Crystal	Symmetry	System	Theory	Phonon thermal diffusivity Dph [mm²/s]
yttrium indium tungsten oxide (Y₅In₁₅W₈O₄₈)	#12	T = 300 K	ML-r²SCAN	1.35
InGe3N5	Pna21	at 300 K	ML-r²SCAN	7.7
Ag1 In1 S4 Si1	#82	T = 300 K	ML-r2SCAN+rVV10	1.27
CoI3	R-3	at 300 K	ML-r2SCAN+U+rVV10	1.65
As7Te10	R32	at 300 K	ML-r2SCAN+rVV10	0.51
iridium vanadium oxide (IrVO₃)	#63	T = 300 K	ML-r2SCAN+U	10.9
aluminum thorium bromide (Al₂ThBr₈)	#58	T = 300 K	ML-r2SCAN+U+rVV10	0.375
S1 Te1 Zr1	#156	T = 300 K	ML-r2SCAN+rVV10	5.5